ML estimates (not first-principles results).

Within ML-r2SCAN+rVV10 with HSE06 band edges, a SrHg (100) contact on Cu₂CdSnTe₄ (001) (remark: this method failed a lab check) is found to have a φBn of 0.15 eV.

Fd-3m MgCu2(111) on Pnna GeAsSe(001) was studied in ML-r2SCAN+rVV10 with HSE06 band edges (remark: this method failed a lab check), where its φBn equals 1.06 eV.

a Pb (110) contact on SrCN₂ (01-12), coincidence cell 2 was studied in ML-r2SCAN+rVV10 with HSE06 band edges (remark: this method failed a lab check), where its φBn equals 2.24 eV.

a NbRh₃ (100) contact on AlSb (100) was studied in ML-r2SCAN+rVV10 with HSE06 band edges (remark: this method failed a lab check), where its φBn equals 1.22 eV.

Within ML-r2SCAN+rVV10 with HSE06 band edges, an Al (111) contact on TaON (111) (remark: this method failed a lab check) is found to have a φBn of 0.33 eV.

a ZrIr₃ (110) contact on BaSnF₆ (11-20) was studied in ML-r2SCAN+rVV10 with HSE06 band edges (remark: this method failed a lab check), where its φBn equals 0.93 eV.

P4/mbm V3B2(100) on P63/mmc MoSe2(0001) was studied in ML-r2SCAN+rVV10 with HSE06 band edges (remark: this method failed a lab check), where its φBn equals 0.55 eV.

Within ML-r2SCAN+rVV10 with HSE06 band edges, Fm-3m Ni(100) on Cmc21 Si2N2O(110) (remark: this method failed a lab check) is found to have a φBn of 3.99 eV.

Within ML-r2SCAN+rVV10 with HSE06 band edges, a Pt (111) contact on KMgF₃ (110) (remark: this method failed a lab check) is found to have a φBn of 4.18 eV.

Within ML-r2SCAN+rVV10 with HSE06 band edges, an Y₄C₅ (010) contact on Sn₂S₃ (001) (remark: this method failed a lab check) is found to have a φBn of 0.44 eV.

Within ML-r2SCAN+rVV10 with HSE06 band edges, a Sr₃SnO (100) contact on Cu₃VSe₄ (100) (remark: this method failed a lab check) is found to have a φBn of 0.43 eV.

a FePt (001) contact on LaCuOS (001) was studied in ML-r2SCAN+rVV10 with HSE06 band edges (remark: this method failed a lab check), where its φBn equals 1.77 eV.

Within ML-r2SCAN+rVV10 with HSE06 band edges, a CoGa (110) contact on InGa₃N₄ (010) [wurtzite (11-20)] (remark: this method failed a lab check) is found to have a φBn of 0.44 eV.

Within ML-r2SCAN+rVV10 with HSE06 band edges, a TiO (20-1) contact on CaCN₂ (01-12) (remark: this method failed a lab check) is found to have a φBn of 1.32 eV.

Within ML-r2SCAN+rVV10 with HSE06 band edges, a Ta₂Se₃ (10-1) contact on CuBSe₂ (101) (remark: this method failed a lab check) is found to have a φBn of 1.86 eV.

a Ta₂B (101) contact on cubic CdSe (110) was studied in ML-r2SCAN+rVV10 with HSE06 band edges (remark: this method failed a lab check), where its φBn equals -0.21 eV.

a Ti₂O (0001) contact on BaSnO₃ (100) was studied in ML-r2SCAN+rVV10 with HSE06 band edges (remark: this method failed a lab check), where its φBn equals -0.81 eV.

an YGa₂ (0001) contact on RuGa₂ (010) was studied in ML-r2SCAN+rVV10 with HSE06 band edges (remark: this method failed a lab check), where its φBn equals 0.78 eV.

a hexagonal C (0001) contact on BP (111)B was studied in ML-r2SCAN+rVV10 with HSE06 band edges (remark: this method failed a lab check), where its φBn equals 0.93 eV.

Within ML-r2SCAN+rVV10 with HSE06 band edges, a Ru (10-10) contact on monoclinic BiVO₄ (11-1) (remark: this method failed a lab check) is found to have a φBn of 0.67 eV.

a LuMg (110) contact on As₂Se₃ (010), coincidence cell 2 was studied in ML-r2SCAN+rVV10 with HSE06 band edges (remark: this method failed a lab check), where its φBn equals 1.15 eV.

Within ML-r2SCAN+rVV10 with HSE06 band edges, an Ag₃Sn (100) contact on In₅Cl₉ (01-12) (remark: this method failed a lab check) is found to have a φBn of 0.86 eV.

Within ML-r2SCAN+rVV10 with HSE06 band edges, a TiB₂ (10-12) contact on MgCl₂ (0001) (remark: this method failed a lab check) is found to have a φBn of 1.00 eV.

a TbHg (111) contact on Ag₃AsS₄ (010) was studied in ML-r2SCAN+rVV10 with HSE06 band edges (remark: this method failed a lab check; 4f levels left out), where its φBn equals 0.50 eV.